Note: every value here is a machine-learned estimate of the named method's result; none was calculated or measured. Some random noise has been added.

For the vacancy-centred MgV cluster in α-Ge after capturing an extra Pd atom between lattice sites, the attachment energy (one extra neutral interstitial joining a neutral cluster, positive if bound) expected from ML-predicted HSE is 2.2 eV.
In the case of Na (110) on baddeleyite-structured ZrO₂ (111) with N at a dose of 1.2e15 cm^-2 trapped beneath the film (remark: not checked against measurements), the work of separation after relaxation from ML-predicted r²SCAN is 0.6 J/m^2.
ML-predicted HSE E_bind (neutral pair from neutral constituents, positive means attraction) for a Zr–Mn defect pair (Zr_Si–Mn_Si) in silicon: 2.2 eV.
Note that the ML-predicted r2SCAN+rVV10 relaxed film-substrate work of separation for the Pb (001)/RhSi (110) boundary decorated with Mg at 1.19 monolayer coverage (remark: this method has passed no lab check, and failed one on pairs that react) is 1.5 J/m^2.
With the ML-predicted HSE functional, the association energy (positive = bound) for neutral defects for a C atom occupying an As lattice site neighboring a Mg atom occupying a Ga lattice site in As1 Ga1 works out to 0.9 eV.
Result for a Zrᵢ-Cᵢ pair in zinc-blende indium phosphide, ML-predicted HSE level, binding energy of the complex (neutral pair from neutral constituents, positive if bound): 2.3 eV.
With the ML-predicted HSE functional, the total cluster binding energy for a monovacancy with four As substituted in its first shell in diamond cubic Si (No. 227) (remark: all defects neutral) works out to 7.1 eV.
Modelling an interface between a-Ti₀.₈B₀.₂O₁.₆₃N₀.₁₈ and SiGe (001) containing a single vanadium interstitial (remark: an idealized interface; a learned potential made the glass) with ML-predicted r²SCAN, one finds that the interfacial segregation energy is -2.34 eV.
Modelling a single Nb interstitial added to a monovacancy with four Ge substituted in its first shell in diamond cubic silicon with ML-predicted HSE, one finds that the trap binding energy (last interstitial only, all species neutral, positive if trapped) is 1.91 eV.
The ML-predicted HSE prediction for the E_bind (> 0 is attractive) for neutral defects of the barium-germanium pair (Ba_{Ca}–Ge_{Ca}) in fluorite CaF2 is about 1.4 eV.
